Surrogate-model predictions

compound & functional & remark & work of separation [J/m²] \\
\hline
Fd-3m PrPt2(100) on Cmcm ZrSi(010) & ML-estimated r²SCAN+rVV10 & - & 3.48 \\
Os(0001) on MgCO3(10−14) (calcite structure) & ML-estimated r²SCAN+rVV10 & this method failed a lab check: a work of adhesion's change between two substrates & 0.65 \\
Pm-3m TlBr(110) on P-3m1 BaMg2P2(0001) & ML-estimated r²SCAN+rVV10 & - & 0.64 \\
P42/mnm TaO2(101) on R-3m B6P(0001) & ML-estimated r²SCAN+rVV10 & this method failed a lab check: work of separation & 3.48 \\
rutile RuO2(101) on tetragonal PdHg(110) & ML-estimated r²SCAN+rVV10 & - & 1.21 \\
Pnma BaCu2Se2(101) on P-421m BaS3(100) & ML-estimated r²SCAN+rVV10 & - & 1.12 \\
P6/mmm NbAu2(11-20) on Cmcm HfGe2(010) & ML-estimated r²SCAN+rVV10 & - & 3.25 \\
hexagonal Cd(10-11) on cubic BP(110) & ML-estimated r²SCAN+rVV10 & this method failed a lab check: work of separation & 1.31 \\